| formula | space group | system | method | remark | result |
|---|---|---|---|---|---|
| RbPrO2 | I4_1/amd | - | ML-r2SCAN | - | static dielectric constant 18.7 |
| C22H12Cl2 | P2_1/c | - | ML-HSE06 | - | electronic permittivity 3.83 |
| Zr3Si4 | Immm | (112) slab | ML-r2SCAN | - | surface energy 1.42 J/m² |
| GaTe3Cl4 | P1 | - | ML-r2SCAN | - | electronic permittivity by r2SCAN 5.06 |
| Sr3Ca6Si | P2_1/m | - | ML-r2SCAN | - | formation energy -0.08 eV per atom |
| Ca3(TaO4)2 | R-3m | - | ML-r2SCAN | - | mean linear thermal expansion at 300 K 11.6 ppm/K |
| As10H17 | P-1 | (110) slab | ML-r²SCAN+rVV10 | - | ionization potential 5.16 eV |
| Al(111) on KTaO3(110) (cubic perovskite structure) | - | - | ML-r²SCAN+rVV10 | this method failed a lab check | work of separation 0.98 J/m² |